GaScZn$_{3}$O$_{6}$ (space group R3m, No. 160) was studied in ML-r2SCAN meta-GGA (remark: without LO-TO splitting), where its top zone-centre optical mode equals 657 cm^-1. Within ML-r2SCAN meta-GGA, L10 AuFe (remark: without LO-TO splitting) is found to have a top zone-centre optical mode of 201 cm^-1. CrAl$_{2}$Nb$_{4}$Si$_{2}$As$_{3}$ (space group I4/mcm, No. 140) was studied in ML-r2SCAN meta-GGA (remark: without LO-TO splitting), where its top zone-centre optical mode equals 423 cm^-1. Within ML-r²SCAN+U+rVV10, MgS$_{2}$O$_{8}$ (space group C2/m, No. 12) (remark: without LO-TO splitting) is found to have a top zone-centre optical mode of 1402 cm^-1. MgYLa$_{2}$C (space group P4/mmm, No. 123) was studied in ML-r2SCAN meta-GGA (remark: without LO-TO splitting), where its top zone-centre optical mode equals 337 cm^-1. AuPt$_{31}$S$_{32}$ (space group Immm, No. 71) was studied in ML-r2SCAN meta-GGA (remark: without LO-TO splitting), where its top zone-centre optical mode equals 467 cm^-1. Ga$_{2}$InCdBe$_{3}$S$_{8}$ (space group P1, No. 1) was studied in ML-DFT (PBEsol) (remark: without LO-TO splitting), where its top zone-centre optical mode equals 536 cm^-1. Within ML-r2SCAN meta-GGA, CaSc2O4 (space group Imma) (remark: without LO-TO splitting) is found to have a top zone-centre optical mode of 656 cm^-1.